Approximate values from a learned model for materials that may not exist:

- β-AlGaO3/β-In0.25Ga1.75O3 on β-Al0.25Ga1.75O3(010): an ML model of a dielectric-dependent hybrid+SOC (remark: this method failed a lab check) VBO (β-AlGaO3 − β-In0.25Ga1.75O3) 0.02 eV
- junction between BaSnxTi1−xO3 (x = 0.25) and PbSnO3 on a (001) BaHf0.25Ti0.75O3 substrate: an ML model of a dielectric-dependent hybrid+SOC (remark: this method failed a lab check) VBO (BaSn0.25Ti0.75O3 − PbSnO3) -0.52 eV
- junction between β-(AlxGa1−x)2O3 (x = 0.375) and β-(AlxGa1−x)2O3 (x = 0.75) on a (−201) β-Ga2O3 substrate: an ML model of a dielectric-dependent hybrid+SOC (remark: this method failed a lab check) VBO (β-Al0.75Ga1.25O3 − β-Al1.5Ga0.5O3) 0.25 eV
- junction between β-AlxIn1−xGaO3 (x = 0.5) and β-Ga2O3 on a (010) β-Al0.25In0.25Ga1.5O3 substrate: an ML model of a dielectric-dependent hybrid+SOC (remark: this method failed a lab check) VBO (β-Al0.5In0.5GaO3 − β-Ga2O3) 0.19 eV
- junction between β-(AlxGa1−x)2O3 (x = 0.375) and β-(InxGa1−x)2O3 (x = 0.125) on a (010) β-Al0.5In0.5GaO3 substrate: an ML model of a dielectric-dependent hybrid+SOC (remark: this method failed a lab check) VBO (β-Al0.75Ga1.25O3 − β-In0.25Ga1.75O3) 0.07 eV
- junction between BaTiO3 and NaSbO3 on a (001) BaTiO3 substrate: an ML model of a dielectric-dependent hybrid+SOC (remark: this method failed a lab check) VBO (BaTiO3 − NaSbO3) 0.82 eV
- junction between K0.5Ag0.5Nb0.5Sb0.5O3 and BaTiO3 on a (001) SrTiO3 substrate: an ML model of a dielectric-dependent hybrid+SOC (remark: this method failed a lab check) VBO (K0.5Ag0.5Nb0.5Sb0.5O3 − BaTiO3) -0.27 eV
- junction between YxBi1−xScO3 (x = 0.5) and KNbO3 on a (001) K0.5Na0.5NbO3 substrate: an ML model of a dielectric-dependent hybrid+SOC (remark: this method failed a lab check) VBO (Y0.5Bi0.5ScO3 − KNbO3) 0.89 eV
- junction between KNbO3 and BaHfxSn1−xO3 (x = 0.75) on a (001) LaScO3 substrate: an ML model of a dielectric-dependent hybrid+SOC (remark: this method failed a lab check) VBO (KNbO3 − BaHf0.75Sn0.25O3) 0.58 eV
- junction between β-(AlxGa1−x)2O3 (x = 0.375) and β-Al0.5In0.25Ga1.25O3 on a (−201) β-Al1.5Ga0.5O3 substrate: an ML model of a dielectric-dependent hybrid+SOC (remark: this method failed a lab check) VBO (β-Al0.75Ga1.25O3 − β-Al0.5In0.25Ga1.25O3) -0.35 eV
- β-Al0.5In0.5GaO3/β-Al1.5In0.5O3 on β-Ga2O3(001): an ML model of a dielectric-dependent hybrid+SOC (remark: this method failed a lab check) VBO (β-Al0.5In0.5GaO3 − β-Al1.5In0.5O3) 0.49 eV
- junction between AgNbO3 and PbZrxGe1−xO3 (x = 0.25) on a (001) SrTiO3 substrate: an ML model of a dielectric-dependent hybrid+SOC (remark: this method failed a lab check) VBO (AgNbO3 − PbZr0.25Ge0.75O3) 0.11 eV